A fitted model's guesses for materials that may not exist

When the (001) surface of Cu(SeCN)2 (P-1) (from the bulk band edges) is calculated with ML-r²SCAN+rVV10, the ionisation energy is 6.04 eV.
We ran ML-hybrid DFT (HSE06) on the (111) surface of YSc3(BO3)4 (P-1) (from the bulk band edges) and found that its ionisation energy is 8.03 eV.
When the rhombohedral AgFeO2(01-15) surface (No. 166) (from the bulk band edges) is calculated with ML-hybrid DFT (HSE06), the ionisation energy is 5.58 eV.
When the hexagonal BaPb3O4(10-11) surface (No. 190) (from the bulk band edges) is calculated with ML-hybrid DFT (HSE06), the ionisation energy is 4.92 eV.